Estimates for ideal, clean interfaces

Formula & Theory & Remark & Work of separation [J/m²] \\
\hline
CuPd (110) in contact with MnP-type PtSi (111) & surrogate r2SCAN+rVV10 & this method has passed no lab check, and failed one on pairs that react & 3.18 \\
Fd-3m YNi2 (110)/Ima2 Ca2Al2O5 (010) junction & surrogate r2SCAN+rVV10 & this method failed a lab check: work of separation & 2.1 \\
P63/mmc CuScO2 (11-20)/F-43m AlP (110) junction & surrogate r2SCAN+rVV10 & - & 1.21 \\
P63/mcm Hf5Ge3 (10-10)/I-4 Zr3Te (100) junction & surrogate r2SCAN+rVV10 & - & 3.17 \\